{"formula": "ScCr2InO6", "sg": "P-1, No. 2", "xc": "ML-r2SCAN+U", "VB1–VB2 splitting in the spin channel of the VBM [eV]": 0.054}
{"formula": "Fr4Al4CoNi2O6F10", "sg": "P21/c", "xc": "ML-r2SCAN+U", "VB1–VB2 splitting in the spin channel of the VBM [eV]": 0.021}
{"formula": "CoSnW4F20", "sg": "Cc", "xc": "ML-r2SCAN+U+rVV10", "VB1–VB2 splitting in the spin channel of the VBM [eV]": 0.013}
{"formula": "MnTcBr6", "sg": "P-31m, No. 162", "xc": "ML-r2SCAN+U+rVV10", "VB1–VB2 splitting in the spin channel of the VBM [eV]": 0.003}
{"formula": "CoTi2O2(VO4)2", "sg": "P21/c, No. 14", "xc": "ML-r2SCAN+U", "VB1–VB2 splitting in the spin channel of the VBM [eV]": 0.007}
{"formula": "ZnNiCoF6", "sg": "R-3c, No. 167", "xc": "ML-r2SCAN+U", "VB1–VB2 splitting in the spin channel of the VBM [eV]": 0.002}
{"formula": "NiMn15O32", "sg": "R-3m, No. 166", "xc": "ML-r2SCAN+U", "VB1–VB2 splitting in the spin channel of the VBM [eV]": 0.015}
{"formula": "Sr4V2PdRuO11", "sg": "P-1, No. 2", "xc": "ML-r2SCAN+U", "VB1–VB2 splitting in the spin channel of the VBM [eV]": 0.058}
{"formula": "FeNpCl6", "sg": "P-31m, No. 162", "xc": "ML-r2SCAN+U+rVV10", "VB1–VB2 splitting in the spin channel of the VBM [eV]": 0.031}
{"formula": "La2V3GaS3O9", "sg": "C2/c, No. 15", "xc": "ML-r2SCAN+U", "VB1–VB2 splitting in the spin channel of the VBM [eV]": 0.006}
{"formula": "BiCoVO5", "sg": "P-1, No. 2", "xc": "ML-r2SCAN+U", "VB1–VB2 splitting in the spin channel of the VBM [eV]": 0.023}
{"formula": "Li3NpS4", "sg": "P2/c, No. 13", "xc": "ML-DFT-r2SCAN", "VB1–VB2 splitting in the spin channel of the VBM [eV]": 0.067}
{"formula": "Li8US6", "sg": "R-3", "xc": "ML-DFT-r2SCAN", "VB1–VB2 splitting in the spin channel of the VBM [eV]": 0.207}
{"formula": "copper(II) bromide", "sg": "C2/m, No. 12", "xc": "ML-r2SCAN+rVV10", "VB1–VB2 splitting in the spin channel of the VBM [eV]": 0.046}
{"formula": "Cs3Rb3Eu2F12", "sg": "P-1, No. 2", "xc": "ML-DFT-r2SCAN", "VB1–VB2 splitting in the spin channel of the VBM [eV]": 0.003}
{"formula": "ZnMnV4O12", "sg": "C2, No. 5", "xc": "ML-r2SCAN+U", "VB1–VB2 splitting in the spin channel of the VBM [eV]": 0.106}